Estimated by a model fitted to DFT

Formula & Theory & Remark & Work of separation [J/m2] \\
\hline
P-42_1m AgYTe2(101) on P6_3/mmc LaSeF(0001) & ML-r2SCAN+rVV10 & - & 1.08 \\
I4/mmm HfH2(101) on Fm-3m Na2Te(111) & ML-r2SCAN+rVV10 & this method failed a lab check: work of separation & 0.44 \\
P4/mmm TiAlN2(110) [rock salt (100)] on I4/mcm CuAl2(211) & ML-r2SCAN+rVV10 & - & 1.52 \\
C2/m TaSb2(10-1) on Fm-3m Rh(100) & ML-r2SCAN+rVV10 & - & 3.02 \\